Surrogate-model predictions

* zinc-blende InP, nearest-neighbor pair of W in place of one In atom and Sn replacing an In atom: ML-HSE06 binding energy, neutral complex from neutral partners 0.03 eV
* bulk 2H-MoS2, P_S-Sc_Mo complex: ML-predicted HSE06 E_B (neutral) 0.36 eV
* zincite (ZnO), Zr_Zn-V_Zn pair: ML-estimated HSE06 binding energy at E_F = mid-gap 2.24 eV
* CuAu-I ordered InGaAs2 (P-4m2), Mg on the Ga site next to substitutional Ni on the In sublattice, an ordered alloy: estimated HSE06 binding energy with pair and constituents neutral 0.22 eV
* GaP, Hf interstitial carrying total charge +1, zinc-blende: ML-estimated HSE06 hopping barrier for long-range diffusion 1.83 eV
* monoclinic HfO2, Mo-on-Hf substitution next to F on the O sublattice: estimated HSE06 complex binding energy, F_O(+1) + Mo_Hf(+2) → F_O–Mo_Hf(+3) -0.57 eV
* bixbyite In2O3, Ti_In substitutional defect paired with one Ti atom in place of a host In atom at nearest-neighbour distance: ML-estimated HSE06 fixed-charge binding energy (q = +2) -0.25 eV
* zinc-blende ZnS, nearest-neighbor pair of Sn in place of one Zn atom and F in place of one S atom: ML-HSE06 (remark: shallow levels aren't counted) ε(+1/-1) − E_V 2.56 eV
* 3C-SiC, B_C-Cl_Si complex: surrogate HSE06 binding energy associated with B_C(-1) + Cl_Si(+1) → B_C–Cl_Si(0) 1.98 eV
* bulk hexagonal BN, C on B's site next to interstitial F: ML-HSE06 binding energy for C_B(0) + F_i(-1) → C_B–F_i(-1) 0.31 eV
* ZrSiO4 (I41/amd), sulfur migration by the interstitial mechanism, zircon-type, charge +2: surrogate r2SCAN activation energy for migration 1.21 eV
* zinc-blende GaAs, nearest-neighbor pair of a Se_As substitution and a niobium atom occupying a gallium site: ML-predicted HSE06 binding energy (positive if they attract) (Nb_Ga(0) + Se_As(+1) → Nb_Ga–Se_As(+1)) 0.34 eV
* β-Ga2O3 (C2/m), vacant oxygen site beside arsenic at an oxygen site: ML-estimated HSE06 (remark: shallow levels aren't counted) transition level above valence band (+7/+5) 0.45 eV
* monoclinic ZrO2, In on Zr's site next to W on Zr's site: ML-predicted HSE06 (remark: shallow levels aren't counted) +2/+1 thermodynamic level (from VBM) 0.25 eV
* bulk 2H-WS2, complex of a single Ga atom replacing S and Mg substituting for W at nearest-neighbour separation: surrogate HSE06 (remark: shallow levels aren't counted) transition level above valence band (0/-1) 0.57 eV
* C, diffusing Be interstitials in charge state +2, diamond-cubic: surrogate r2SCAN migration barrier 0.86 eV
* α-quartz SiO2 (P3221), O on Si's site next to interstitial Li: ML-HSE06 binding energy for O_Si(0) + Li_i(+1) → O_Si–Li_i(+1) 0.98 eV
* cassiterite (SnO2), Cl_O-Nb_Sn pair: estimated HSE06 binding energy when E_F lies at the valence band's top -0.48 eV
* CoSi2 (Fm-3m), vacancy-mediated Al diffusion, fluorite-type, on Si's site, paired with a vacancy of Si: ML-estimated r2SCAN migration enthalpy 2.01 eV
* theta-Al2O3 (C2/m), complex of As substituting for O and Sb at an Al site: surrogate HSE06 (remark: shallow levels aren't counted) transition level above valence band (+5/+4) 0.11 eV
* Si2N2O (Cmc21), extra H atom between lattice sites immediately neighbouring Re substituting for Si: ML-HSE06 binding energy (positive if they attract) (Re_Si(0) + H_i(+1) → Re_Si–H_i(+1)) 0.61 eV
* B1 magnesium oxide, pair made of vanadium at an interstitial site and a gallium atom occupying a magnesium lattice site: ML-predicted HSE pairing energy (positive if bound) for neutral defects 1.78 eV
* sphalerite ZnSe, O on the Se site beside K in place of one Zn atom: ML-estimated HSE06 (remark: shallow levels aren't counted) transition level above valence band (0/-1) 0.17 eV
* CaF2, +2 state of the Hf interstitial, fluorite-type: ML-estimated r2SCAN long-range migration barrier 2.19 eV
* TiO2 (I41/amd), interstitial Ta diffusion, anatase, charge +5: estimated r2SCAN migration energy 2.15 eV
* GaN, F_N–V_N complex in charge state +1, wurtzite: ML-r2SCAN hopping barrier for long-range diffusion 3.81 eV
* rhombohedral LaAlO3 (R-3c), Ge substituting for Al with one Mn atom in an interstitial position as its nearest neighbour: ML-estimated HSE06 binding energy of the complex formed via Ge_Al(+1) + Mn_i(+3) → Ge_Al–Mn_i(+4) -0.38 eV
* silicon, substitutional K on the Si site directly beside Ni at an interstitial site: ML-HSE06 (remark: shallow levels aren't counted) transition level above valence band (+1/0) 0.47 eV
* HfSiO4, Co in interstitial configuration carrying total charge +2, zircon-type: ML-predicted HSE06 hopping barrier for long-range diffusion 0.59 eV
* bulk 2H-WSe2, nearest-neighbor pair of a Cu atom at an interstitial site and a Re_W substitution: ML-estimated HSE06 binding energy (positive if they attract) (between neutral defects) 0.52 eV
* YOF, mobile interstitial Pd with charge +2, rhombohedral: estimated r2SCAN diffusion barrier 1.92 eV
* zinc-blende Si$_{0.5}$Ge$_{0.5}$, vanadium incorporated on the germanium sublattice adjacent to a germanium interstitial, alloy in an ordered configuration: estimated HSE (remark: shallow levels aren't counted) donor level (0/+) above E$_{v}$ 0.66 eV